crystal & functional & remark & estimated Tauc gap [eV] \\
\hline
non-crystalline Hf$_{0.76}$La$_{0.14}$Si$_{0.1}$O$_{1.53}$N$_{0.27}$ & ML-r²SCAN with HSE06's shift & a learned potential made the glass; this method failed a lab check & 4.26 \\
non-crystalline Ge$_{31}$In$_{26}$Se$_{24}$Te$_{19}$ & ML-r²SCAN with HSE06's shift & a learned potential made the glass; this method failed a lab check & 0.39 \\
non-crystalline B$_{2}$O$_{3}$-doped Al$_{2}$O$_{3}$ (15 mol% B$_{2}$O$_{3}$) & ML-r²SCAN with HSE06's shift & a learned potential made the glass; this method failed a lab check & 5.83 \\
amorphous B75Sb19Hf6 oxynitride with 50% N & ML-r²SCAN with HSE06's shift & a learned potential made the glass; this method failed a lab check & 3.49 \\
non-crystalline Al$_{0.37}$Si$_{0.34}$Hf$_{0.29}$ON$_{0.54}$ & ML-r²SCAN with HSE06's shift & a learned potential made the glass; this method failed a lab check & 4.33 \\
non-crystalline Se$_{54}$Ga$_{39}$Sb$_{7}$ & ML-r²SCAN with HSE06's shift & a learned potential made the glass; this method failed a lab check & 1.50 \\
amorphous Ti87P13 oxide & ML-r²SCAN with HSE06's shift & a learned potential made the glass; this method failed a lab check & 4.05 \\
SiAlON glass (30.4 at.% Si, 4.9 at.% Al, 57.5 at.% O and 7.1 at.% N) & ML-r²SCAN with HSE06's shift & a learned potential made the glass; this method failed a lab check & 6.37 \\
non-crystalline Se$_{61}$Te$_{39}$ & ML-r²SCAN with HSE06's shift & a learned potential made the glass; this method failed a lab check & 0.84 \\
amorphous In36Si6S58 & ML-r²SCAN with HSE06's shift & a learned potential made the glass; this method failed a lab check & 1.63 \\
amorphous Si51Zn25La24 oxide & ML-r²SCAN with HSE06's shift & a learned potential made the glass; this method failed a lab check & 5.76 \\
amorphous Al73S27 oxynitride with 57% N & ML-r²SCAN with HSE06's shift & a learned potential made the glass; this method failed a lab check & 4.34 \\